Estimated by a model fitted to DFT

At the estimated HSE06 level, the Li interstitial immediately neighbouring an interstitial Mn atom in diamond cubic Si (remark: shallow levels aren't counted) shows a transition level above valence band (+2/+1) of 0.62 eV.

At the ML-estimated HSE06 level, a nearest-neighbor pair of Si in place of one O atom and P replacing a Zr atom in monoclinic ZrO2 shows a binding energy with pair and constituents neutral of 3.69 eV.

According to surrogate r2SCAN, O on interstitial sites carrying total charge +2 in SiC (4H) has an activation energy for migration of 2.87 eV.

According to ML-estimated HSE06, the nearest-neighbour configuration of the N interstitial and Ca on the Ga sublattice in wurtzite GaN [P63mc] (remark: shallow levels aren't counted) has a transition level below conduction band (0/-1) of 0.72 eV.

According to estimated HSE06, Mn substituting for Hf and one W atom in place of a host Hf atom on neighbouring sites in monoclinic HfO2 [P21/c] (remark: shallow levels aren't counted) has a -2/-3 charge-state transition energy above the VBM of 5.06 eV.

According to ML-HSE06, a beryllium atom occupying an aluminum site paired with carbon substituting for oxygen in alpha-Al2O3 [R-3c] has an energy lowering upon pairing, Be_Al(-1) + C_O(-1) → Be_Al–C_O(-2) of -0.66 eV.